# Predictions of a model fitted to DFT

Task: estimate the ML-r2SCAN with HSE06's shift result for amorphous Hf72Si20Ba8 oxide (remark: a learned potential made the glass; this method failed a lab check).
Answer: estimated Tauc-plot optical bandgap 5.69 eV

Task: estimate the ML-r2SCAN with HSE06's shift result for glassy Sb–Te–Se (18 at.% Sb, 39 at.% Te and 43 at.% Se) (remark: a learned potential made the glass; this method failed a lab check).
Answer: estimated Tauc-plot optical bandgap 0.78 eV

Q: What does ML-r2SCAN with HSE06's shift give for amorphous Al54Zr24Mg22 oxide (remark: a learned potential made the glass; this method failed a lab check)?
A: The estimated Tauc-plot optical bandgap is 5.55 eV.

Task: estimate the ML-r2SCAN with HSE06's shift result for amorphous Hf37Ba34Al29 oxide (remark: a learned potential made the glass; this method failed a lab check).
Answer: estimated Tauc-plot optical bandgap 5.43 eV

Q: What does ML-r2SCAN with HSE06's shift give for amorphous Ta68Y25La7 oxide (remark: a learned potential made the glass; this method failed a lab check)?
A: The estimated Tauc-plot optical bandgap is 4.85 eV.

Task: estimate the ML-r2SCAN with HSE06's shift result for glassy ZnBAlOx (Zn:B:Al = 68:24:8) (remark: a learned potential made the glass; this method failed a lab check).
Answer: estimated Tauc-plot optical bandgap 3.22 eV

Q: What does ML-r2SCAN with HSE06's shift give for glassy Ge–As–Se (45 at.% Ge, 37 at.% As and 18 at.% Se) (remark: a learned potential made the glass; this method failed a lab check)?
A: The estimated Tauc-plot optical bandgap is 0.55 eV.

Task: estimate the ML-r2SCAN with HSE06's shift result for glassy Ge–Te–S (64 at.% Ge, 13 at.% Te and 23 at.% S) (remark: a learned potential made the glass; this method failed a lab check).
Answer: estimated Tauc-plot optical bandgap 0.42 eV

Task: estimate the ML-r2SCAN with HSE06's shift result for amorphous As51Sn26Zn11Si12 oxide (remark: a learned potential made the glass; this method failed a lab check).
Answer: estimated Tauc-plot optical bandgap 3.58 eV

Q: What does ML-r2SCAN with HSE06's shift give for glassy Si-Al-Y-O-N (cation ratio Si:Al:Y = 74:14:12, N/(N+O) = 0.5) (remark: a learned potential made the glass; this method failed a lab check)?
A: The estimated Tauc-plot optical bandgap is 4.81 eV.

Q: What does ML-r2SCAN with HSE06's shift give for glassy Ge–Sb–Te–Se (24 at.% Ge, 16 at.% Sb, 27 at.% Te and 33 at.% Se) (remark: a learned potential made the glass; this method failed a lab check)?
A: The estimated Tauc-plot optical bandgap is 0.92 eV.

Q: What does ML-r2SCAN with HSE06's shift give for glassy HfYTaOx (Hf:Y:Ta = 72:17:11) (remark: a learned potential made the glass; this method failed a lab check)?
A: The estimated Tauc-plot optical bandgap is 5.15 eV.

Q: What does ML-r2SCAN with HSE06's shift give for glassy TiBaOx (Ti:Ba = 54:46) (remark: a learned potential made the glass; this method failed a lab check)?
A: The estimated Tauc-plot optical bandgap is 4.67 eV.

Task: estimate the ML-r2SCAN with HSE06's shift result for amorphous Al56Si44 oxynitride with 37% N (remark: a learned potential made the glass; this method failed a lab check).
Answer: estimated Tauc-plot optical bandgap 5.15 eV

Q: What does ML-r2SCAN with HSE06's shift give for amorphous Hf62Ba21Al17 oxide (remark: a learned potential made the glass; this method failed a lab check)?
A: The estimated Tauc-plot optical bandgap is 5.56 eV.

Task: estimate the ML-r2SCAN with HSE06's shift result for glassy GeZrBaOx (Ge:Zr:Ba = 49:42:9) (remark: a learned potential made the glass; this method failed a lab check).
Answer: estimated Tauc-plot optical bandgap 5.19 eV

Task: estimate the ML-r2SCAN with HSE06's shift result for amorphous Ge28As25Se47 (remark: a learned potential made the glass; this method failed a lab check).
Answer: estimated Tauc-plot optical bandgap 1.22 eV

Q: What does ML-r2SCAN with HSE06's shift give for melt-quenched amorphous Y–Lu–Sb (45 at.% Y, 22 at.% Lu and 33 at.% Sb) (remark: a learned potential made the glass; this method failed a lab check)?
A: The estimated Tauc-plot optical bandgap is 2.30 eV.

Q: What does ML-r2SCAN with HSE06's shift give for amorphous Se63Nb32Ti5 oxide (remark: a learned potential made the glass; this method failed a lab check)?
A: The estimated Tauc-plot optical bandgap is 3.98 eV.

Q: What does ML-r2SCAN with HSE06's shift give for glassy Sb–Te–S (33 at.% Sb, 28 at.% Te and 39 at.% S) (remark: a learned potential made the glass; this method failed a lab check)?
A: The estimated Tauc-plot optical bandgap is 0.98 eV.

Task: estimate the ML-r2SCAN with HSE06's shift result for amorphous Al93Zr7 oxide (remark: a learned potential made the glass; this method failed a lab check).
Answer: estimated Tauc-plot optical bandgap 5.70 eV

Q: What does ML-r2SCAN with HSE06's shift give for glassy Si-Al-Ca-O-N (cation ratio Si:Al:Ca = 59:24:17, N/(N+O) = 0.55) (remark: a learned potential made the glass; this method failed a lab check)?
A: The estimated Tauc-plot optical bandgap is 4.96 eV.

Q: What does ML-r2SCAN with HSE06's shift give for amorphous Si69Al18P13 oxide (remark: a learned potential made the glass; this method failed a lab check)?
A: The estimated Tauc-plot optical bandgap is 7.29 eV.

Task: estimate the ML-r2SCAN with HSE06's shift result for amorphous Hf45Al38Co17 oxide (remark: a learned potential made the glass; this method failed a lab check).
Answer: estimated Tauc-plot optical bandgap 4.56 eV

Task: estimate the ML-r2SCAN with HSE06's shift result for glassy SiTiPBOx (Si:Ti:P:B = 65:13:12:10) (remark: a learned potential made the glass; this method failed a lab check).
Answer: estimated Tauc-plot optical bandgap 4.88 eV

Task: estimate the ML-r2SCAN with HSE06's shift result for glassy Bi–Te–Se (27 at.% Bi, 69 at.% Te and 4 at.% Se) (remark: a learned potential made the glass; this method failed a lab check).
Answer: estimated Tauc-plot optical bandgap 0.74 eV

Q: What does ML-r2SCAN with HSE06's shift give for amorphous Ge80Bi20 oxide (remark: a learned potential made the glass; this method failed a lab check)?
A: The estimated Tauc-plot optical bandgap is 4.56 eV.

Task: estimate the ML-r2SCAN with HSE06's shift result for glassy Si-Sn-O (cation ratio Si:Sn = 88:12) (remark: a learned potential made the glass; this method failed a lab check).
Answer: estimated Tauc-plot optical bandgap 5.23 eV

Task: estimate the ML-r2SCAN with HSE06's shift result for glassy Ge–Sb–Te (17 at.% Ge, 16 at.% Sb and 67 at.% Te) (remark: a learned potential made the glass; this method failed a lab check).
Answer: estimated Tauc-plot optical bandgap 0.53 eV

Q: What does ML-r2SCAN with HSE06's shift give for amorphous In80Ge20 oxide (remark: a learned potential made the glass; this method failed a lab check)?
A: The estimated Tauc-plot optical bandgap is 2.26 eV.

Q: What does ML-r2SCAN with HSE06's shift give for glassy PbGaBiOx (Pb:Ga:Bi = 44:30:26) (remark: a learned potential made the glass; this method failed a lab check)?
A: The estimated Tauc-plot optical bandgap is 2.99 eV.

Q: What does ML-r2SCAN with HSE06's shift give for amorphous Si7In5Ga3S85 (remark: a learned potential made the glass; this method failed a lab check)?
A: The estimated Tauc-plot optical bandgap is 2.22 eV.